Estimates, from a fitted model

Columns: ML-estimated optical refractive index; ML-estimated thermal conductivity [W/mK]; ML-estimated bulk modulus [GPa]; ML-estimated volume per atom [Å³ per atom]
Fe0.95Co0.05I2: 2.34, 1.36, 18.2, 32.5
CuTlI3: 2.49, 0.384, 15.8, 34.9
Al2Se3O12: 1.66, 4.86, 47.8, 12.79
NaCaCl3H4O2: 1.57, 1.21, 24.1, 15.31
Li0.5Na0.5AlSiO4: 1.54, 2.78, 69, 12.15
Ba0.1773Pb0.4137Cd0.277Sr0.132F2: 1.65, 0.69, 60, 15.77
AgFeK3Cl6: 1.67, 0.75, 23.4, 26.1
CrHS2 (P21/c): 2.88, 4.16, 48.2, 15.61
NaBa0.98Cu0.02F3: 1.43, 2.38, 54, 15.58
K2H4WO6: 1.58, 1.12, 23.3, 13.40
CdHfGe2O7: 1.85, 4.04, 140, 13.04
Cs0.05Rb0.95Br: 1.55, 1.99, 14.0, 41.2
Co2SiH8N2F12: 1.41, 1.64, 31.5, 9.77
NiSiF6: 1.42, 4.68, 39.9, 11.08
Cs1.4Rb0.6Co2S3O12: 1.59, 1.92, 34.5, 15.03
FeSrSbO: 3.60, 3.23, 60, 20.4
TaCsTe3 (R3c, rhombohedral): 3.23, 0.487, 20.3, 36.0
Al0.998Mn0.002HO2: 1.70, 11.5, 153, 7.21
CoMg9Ge3H4O18: 1.71, 3.82, 117, 9.59
CdSe0.42S0.58: 2.43, 5.9, 58, 26.3
FeEu3O6: 2.25, 3.88, 148, 13.76
IrBaH4O2F6: 1.56, 1.09, 27.9, 11.76
Hf2SSe3: 3.31, 4.81, 36.7, 24.2
CuTb5O8: 2.14, 2.27, 148, 13.68